- β-Al0.75In0.25GaO3/β-AlGaO3 heterojunction (substrate: β-Al1.25Ga0.75O3(010)): an ML model of a dielectric-dependent hybrid+SOC (remark: this method failed a lab check) valence-band edge of β-Al0.75In0.25GaO3 above that of β-AlGaO3 0.08 eV
- SrSnO3/Ba0.5Sr0.5ZrO3 heterojunction (substrate: PbHfO3(001)): an ML model of a dielectric-dependent hybrid+SOC (remark: this method failed a lab check) valence-band edge of SrSnO3 above that of Ba0.5Sr0.5ZrO3 -0.12 eV
- β-In0.25Ga1.75O3/β-Al0.75Ga1.25O3 on β-In0.25Ga1.75O3(−201): an ML model of a dielectric-dependent hybrid+SOC (remark: this method failed a lab check) valence-band edge of β-In0.25Ga1.75O3 above that of β-Al0.75Ga1.25O3 0.14 eV
- β-Al1.25In0.5Ga0.25O3/β-Al1.25Ga0.75O3 on β-Al1.25In0.25Ga0.5O3(001): an ML model of a dielectric-dependent hybrid+SOC (remark: this method failed a lab check) valence-band edge of β-Al1.25In0.5Ga0.25O3 above that of β-Al1.25Ga0.75O3 0.18 eV